Approximate values from a learned model for materials that may not exist

[ML-r2SCAN+rVV10 on a learned potential's paths] CdS in Fm-3m, Cd migration by the vacancy mechanism, charge: 2, path: the easiest: diffusion barrier = 0.9 eV
[ML-r2SCAN on a learned potential's paths] CaSnGe in P6_3/mmc, No. 194, Ca_i diffusion, path: the easiest: diffusion barrier = 0.6 eV
[ML-r2SCAN+rVV10 on a learned potential's paths] HgZn3Te4 in P-43m, Te migration by the interstitial mechanism, path: the easiest: diffusion barrier = 0.2 eV
[ML-r2SCAN on a learned potential's paths] YAsO4 in I41/a, Y migration by the vacancy mechanism, charge: 3, path: the easiest: diffusion barrier = 3.1 eV
[ML-r2SCAN+rVV10 on a learned potential's paths] PbSnTe2 in P4/mmm, No. 123, Sn vacancy migration, ion charge: 2, path: the easiest: diffusion barrier = 1.4 eV
[ML-r2SCAN on a learned potential's paths] Ba3P4O13 in P1, No. 1, O vacancy migration, ion charge: -2, path: the easiest: diffusion barrier = 0.6 eV
[ML-r2SCAN+rVV10 on a learned potential's paths] KTl3CuAsSe6 in P-4m2, No. 115, Se_i diffusion, path: the easiest: diffusion barrier = 0.5 eV
[ML-r2SCAN+rVV10 on a learned potential's paths] Ca3GeO in Pnma, No. 62, Ca_i diffusion, ion charge: 2, path: the easiest: diffusion barrier = 0.2 eV
[ML-r2SCAN on a learned potential's paths] Cu4WO5 in P4_2/mnm, No. 136, O vacancy migration, ion charge: -2, path: the easiest: diffusion barrier = 0.8 eV
[ML-r2SCAN on a learned potential's paths] La3NiBS7 in R-3m, No. 166, Ni vacancy migration, ion charge: 2, path: the easiest: diffusion barrier = 1.2 eV
[ML-HSE06 on a learned potential's paths] Ge5Te6 in C2, No. 5, Te vacancy migration, path: the easiest: diffusion barrier = 0.9 eV
[ML-r2SCAN on a learned potential's paths] MgS in F-43m, Mg migration by the vacancy mechanism, charge: 2, path: the easiest: diffusion barrier = 0.8 eV
[ML-HSE06 on a learned potential's paths] Ba2Mn2OS2F2 in C2, No. 5, Ba_i diffusion, ion charge: 2, path: the easiest: diffusion barrier = 0.7 eV
[ML-r2SCAN+rVV10 on a learned potential's paths] AlSb in F-43m, No. 216, Sb_i diffusion, path: the easiest: diffusion barrier = 0.5 eV
[ML-r2SCAN on a learned potential's paths] Ni2SiO4 in Imma, No. 74, Si vacancy migration, ion charge: 3, path: the easiest: diffusion barrier = 2.0 eV
[ML-r2SCAN on a learned potential's paths] TmZrN2 in R-3m, No. 166, N vacancy migration, path: the easiest: diffusion barrier = 3.4 eV